However they are worded, all statements below give machine-learned estimates of the named method's results, not calculations or measurements. Some random noise has been added.

The predicted relaxed separation work (lower of the values for leaving the impurity on the film or on the substrate) for the interface between K(110) and MnP-type PtSi(210) containing 6.5 atoms/nm² of Cl (remark: not checked against measurements), using ML-r2SCAN, is 1.1 J/m2.
With ML-r2SCAN, the work of separation after relaxation for Pt(111) on CuAl2-type Ni2B(101) with F at 4.2 atoms per nm² trapped beneath the film (remark: not checked against measurements) is 1.6 J/m2.
With exchange and correlation described by ML-r2SCAN, the relaxed separation work for the Sb(0001)/NiSi(111) (MnP structure) interface after the addition of 7.0e14 atoms/cm² of S (remark: not checked against measurements) is about 0.09 J/m2.
ML-r2SCAN+rVV10 interfacial work of separation for Rh(111) bonded to TiO2(110) (rutile structure) with 5.2 atoms/nm² of B in between (remark: this method failed a lab check: a work of adhesion's change between two substrates): about 2.2 J/m².
Question: For Cr(110) on scheelite-type PbWO4(101) with 6.5 atoms of H per square nanometre where the two meet (remark: not checked against measurements), what is the work of adhesion (energy per area to part the interface into relaxed surfaces, leaving the impurity where the energy is lower) in ML-r2SCAN? Answer: 0.30 J/m2.
ML-r2SCAN+rVV10 | the Cd(0001)/Al-ended Ti2AlN(0001) (211 MAX structure) stack with B impurities at 1.1e15 cm⁻² between the layers (remark: this method has passed no lab check, and failed one on pairs that react) | relaxed separation energy per unit area | 1.0 J/m²
Note that the ML-r2SCAN+rVV10 film-substrate work of separation (including relaxation, with the impurity remaining on the surface where it is more stable) for the W(110)/rhombohedral perovskite-type LaAlO3(10-14) interface with N at 0.83 monolayer coverage (remark: this method failed a lab check: a work of adhesion's change between two substrates) is about 1.0 J/m².
Density functional theory with ML-r2SCAN+rVV10 puts the relaxed interfacial work of separation for the Cu(111)/tugarinovite-type MoO2(010) junction incorporating a sheet density of 3.7e14 F atoms per cm² (remark: this method has passed no lab check, and failed one on pairs that react) at 1.3 J/m2.
Entry for the In(101)/rock salt-type LiF(110) interface with Ti at 2/3 monolayer coverage (remark: not checked against measurements): ML-r2SCAN relaxed separation energy per unit area = 1.0 J/m2.
ML-r2SCAN+rVV10 predicts the relaxed separation work (lower of the values for leaving the impurity on the film or on the substrate) for Cu(111) on rutile-type RuO2(110) with an amount of N equivalent to 0.60 ML where the two meet (remark: this method has passed no lab check, and failed one on pairs that react) to be about 0.41 J/m2.
System: the interface between Pd(001) and rutile-type SnO2(101) containing 5.5 atoms/nm² of C (remark: not checked against measurements); functional: ML-r2SCAN; relaxed work of separation (impurity left on the energetically preferred surface): about 0.87 J/m2.
The ML-r2SCAN+rVV10 value of the work of separation (relaxed, with the impurity staying on whichever surface gives the lower energy) for a layer of NiAl(110) on a substrate of FeB-type TiB(101) with 4.3e14 N atoms per square centimetre sandwiched between them (remark: this method has passed no lab check, and failed one on pairs that react) is 2.3 J/m2.
Note on the Al(001)/corundum-type Al2O3(0001) boundary decorated with a sheet density of 8.2e14 N atoms per cm² (remark: this method failed a lab check: a work of adhesion's change between two substrates): relaxed work of separation with ML-r2SCAN+rVV10 is 1.44 J/m2.
For an interface holding 5.4e14 Cr atoms per square centimetre between Pd(111) and SrSnO3(001) (orthorhombic perovskite structure) (remark: this method failed a lab check: a work of adhesion's change between two substrates), the relaxed separation work at the ML-r2SCAN+rVV10 level of theory is 2.6 J/m².
The ML-r2SCAN prediction for the work of separation of the Al(111)/B-ended aluminium diboride-type AlB2(0001) interface after the addition of 8.6e14 Zr atoms per square centimetre (remark: not checked against measurements) is 2.93 J/m².
